{"formula": "AlZrTe", "sg": "P4/nmm", "xc": "ML-HSE06", "predicted band gap [eV]": 0.00}
{"formula": "Rh3MoBr8", "sg": "C222", "xc": "ML-HSE06", "predicted band gap [eV]": 1.05}
{"formula": "SrCaHf7O16", "sg": "R3", "xc": "ML-HSE06", "predicted band gap [eV]": 6.12}
{"formula": "PbUS3", "sg": "R32", "xc": "ML-HSE06", "predicted band gap [eV]": 2.15}
{"formula": "CrSn24Si7Te32", "sg": "R3m", "xc": "ML-HSE06", "predicted band gap [eV]": 0.05}
{"formula": "ordered Sr3Sb0.5As1.5", "sg": "P21/m", "xc": "ML-HSE06", "predicted band gap [eV]": 1.16}
{"formula": "CrNi2SnSe6", "sg": "F-43m", "xc": "ML-GW (G₀W₀@HSE06)", "predicted band gap [eV]": 0.28}
{"formula": "ScCl3·6H2O", "sg": "P21/c", "xc": "ML-HSE06", "predicted band gap [eV]": 6.47}
{"formula": "BaPdSnSe4", "sg": "I4/mcm", "xc": "ML-GW (G₀W₀@r²SCAN)", "predicted band gap [eV]": 2.10}
{"formula": "BaBO", "sg": "P4/nmm", "xc": "ML-HSE06", "predicted band gap [eV]": 0.00}
{"formula": "C15H6F4INO", "sg": "P21", "xc": "ML-HSE06", "predicted band gap [eV]": 3.53}
{"formula": "AlNi2Te8Mo18S16", "sg": "P3m1", "xc": "ML-HSE06", "predicted band gap [eV]": 0.06}